This document contains no calculations or measurements, only machine-learned estimates of what each named method would give. Some random noise has been added.

For reference, the ML-predicted r2SCAN+rVV10 relaxed work of separation (cost per unit area of detaching the film, with the impurity on the more favourable face) for the Pd(001)/W-terminated W2B(001) junction incorporating Cr at 4.9 atoms per nm² (remark: this method has passed no lab check, and failed one on pairs that react) is 4.99 J m-2.
ML-predicted r2SCAN+rVV10 predicts the work of separation (relaxed separated slabs minus the joined interface, per unit area, with the impurity on its preferred side) for the Ag(111)/α-cristobalite-structured SiO2(001) interface with Cl at 0.20 monolayer coverage (remark: this method failed a lab check: a work of adhesion's change between two substrates) to be 1.6 J m-2.
In this work, the pair binding energy for neutral defects (positive means attraction) for As on O's site next to C on O's site in alpha-quartz GeO2 (P3121) at the ML-predicted hybrid DFT (HSE06) level is about 2.49 eV.
In the ML-predicted DFT (r2SCAN) description of an interstitial Mo atom at the boundary between Ge(111) and a film of Os (hcp) (remark: an idealized interface), the best-site segregation energy (interface minus semiconductor interior) is about -2.0 eV.
Within ML-predicted DFT (r2SCAN), the solute segregation energy (energy with the dopant at its preferred interface site less that with it in the semiconductor) for V3Ge (relaxed from COD 1538974) on SiGe(001) with one C atom in an interstitial position at the interface (remark: an idealized interface) comes to -2.9 eV.
ML-predicted hybrid DFT (HSE06) sequential binding energy (energy with which the preformed neutral cluster holds one further neutral interstitial) for a vacant site bordered by four In in substitutional positions in α-germanium after capturing a single H interstitial: 1.1 eV.
The value we adopt for the ML-predicted hybrid DFT (HSE06) E$_b$ (neutral defects, isolated defects minus complex) of the Bi–Fe complex (Bi$_{\mathrm{Ge}}$–Fe$_{\mathrm{i}}$) in diamond-cubic germanium is 0.0 eV.
The short answer is that the ML-predicted DFT (r2SCAN) segregation energy (minimum dopant energy over interface sites minus its energy within the semiconductor) for substitutional Si at the Zr2Si (relaxed from COD 2310931)/Ge(001) interface (remark: an idealized interface) is about -0.3 eV.
The ML-predicted DFT (r2SCAN) segregation energy (negative when the best interface site is more stable than a site inside the semiconductor) for Er3Si5 on Si(110) with one C atom in place of a host Si atom at the interface (remark: an idealized interface) is -0.3 eV.
The entry for a monovacancy with two Be and one As substituted in its first shell in diamond-cubic Ge (Fd-3m) records the ML-predicted hybrid DFT (HSE06) cluster binding energy (isolated neutral vacancy and dopants minus the neutral cluster) as 2.7 eV.
The ML-predicted DFT (r2SCAN) functional places the segregation energy for substitutional Mg in the interfacial region of BaSi (relaxed from COD 2311051)/Si(001) (remark: an idealized interface) at -2.45 eV.
The relaxed separation work (lower of the values for leaving the impurity on the film or on the substrate) obtained with ML-predicted r2SCAN+rVV10 for the TiN(001)-on-Mo-terminated Mo3Si(110) interface carrying 12.9 atoms of Al per square nanometre (remark: this method has passed no lab check, and failed one on pairs that react) is about 1.5 J m-2.
Note on a dopant-vacancy complex of composition As2Al2V in diamond-cubic germanium: vacancy-dopant cluster binding energy (amount by which the neutral cluster lies below all its isolated neutral parts) with ML-predicted hybrid DFT (HSE06) is 3.7 eV.
The relaxed work of adhesion obtained with ML-predicted DFT (r2SCAN) for the Re(0001)/YVO4(100) interface with C at a dose of 5.6e14 cm^-2 (remark: not checked against measurements) is 0.72 J m-2.
The ML-predicted DFT (r2SCAN) number for the best-site segregation energy of interstitial vanadium at the Si(001) face beneath a layer of WGe2 (remark: an idealized interface) is about -1.35 eV.
Evaluating the E_bind (neutral pair from neutral constituents, isolated defects minus complex) for the H-Sr pair (H(Ge)–Sr(Ge)) in Ge with ML-predicted hybrid DFT (HSE06) gives 2.56 eV.
For the E_b (neutral pair from neutral constituents, > 0 is attractive) for a selenium-for-nitrogen substitution paired with a phosphorus-for-nitrogen substitution in β-N4Si3, the ML-predicted hybrid DFT (HSE06) value is 1.11 eV.
